Formula & Symmetry & Theory & C$_{13}$ [GPa] \\
\hline
Re$_{14}$SGe & P4/mmm, tetragonal & ML-r2SCAN & 196 \\